Estimates, from a fitted model

For each compound: ML-estimated thermal conductivity κ [W/(m K)]; ML-estimated bulk modulus B [GPa]; ML-estimated melting point [kelvins]; ML-estimated volume per atom [Å³]; ML-estimated Debye temperature [K]
Cs3Li14In3Br6O10: 1.34, 37.9, 1182, 17.15, 284
GaNaSe2: 1.62, 30.9, 1042, 24.2, 207
InAs0.66Sb0.34: 8.2, 55, 978, 30.0, 230
Ba4Mg3Tm2Se10: 0.89, 45.1, 1663, 27.8, 227
Mn2Ru: 17.6, 166, 1685, 13.03, 420
Ba3As2S8: 1.22, 33.9, 1288, 26.7, 228
KGa2AgSe4: 0.78, 29.6, 1003, 26.6, 185
CuAgO: 2.58, 85, 1216, 14.75, 160